Machine-learning estimates, not calculations

Within ML-predicted HSE06, a nearest-neighbor pair of interstitial Cr and substitutional As on the O sublattice in rhombohedral LaAlO3 is found to have a binding energy (positive if they attract) (As_O(-1) + Cr_i(0) → As_O–Cr_i(-1)) of 0.69 eV.
Fe on Hf's site next to Sn on Hf's site in monoclinic HfO2 was studied in ML-estimated HSE06, where its binding energy (positive if they attract) (between neutral defects) equals 0.04 eV.
Sn on the Ga sublattice next to a single B atom replacing Ga in CuAu-I ordered InGaAs2 [P-4m2] (an ordered alloy) was studied in estimated HSE06, where its binding energy (positive if they attract) (Fermi level at the conduction band's bottom) equals 0.02 eV.
Within ML-predicted HSE06, the first-neighbour pair formed by an extra C atom between lattice sites and the Ti-on-Al substitution in alpha-Al2O3 is found to have a defect-pair binding energy for Ti_Al(+1) + C_i(+1) → Ti_Al–C_i(+2) of -0.07 eV.
Within surrogate HSE06, a Sn atom occupying a Hf site next to an extra, interstitial Mn atom in HfSiO4 [I41/amd] is found to have a charge-conserving binding energy for Sn_Hf(-2) + Mn_i(0) → Sn_Hf–Mn_i(-2) of 0.9 eV.
C on the Si site next to Se at a Si site in 4H-SiC was studied in ML-estimated HSE06, where its equilibrium binding energy at mid-gap equals 0.15 eV.
A complex of As at a N site and substitutional Zn on the Al sublattice in w-AlN was studied in ML-HSE06, where its charge-conserving binding energy for As_N(0) + Zn_Al(-1) → As_N–Zn_Al(-1) equals 0.24 eV.
The Te_Si-Fe_i complex in diamond cubic Si [Fd-3m] was studied in estimated HSE06, where its energy lowering upon pairing, Te_Si(+2) + Fe_i(0) → Te_Si–Fe_i(+2) equals 0.13 eV.